# Neural-network predictions for real and hypothetical materials (not simulated directly)

At the ML-r²SCAN level, La12In3Si12RhO2 (R3, no. 146) shows a predicted band gap of 0.00 eV.
At the ML-r²SCAN+rVV10, quasi-harmonic to first order level, CuGd2NaS4 (Cmcm, no. 63) shows a mean linear thermal expansion at 300 K by r2SCAN of 14.7 10⁻⁶/K.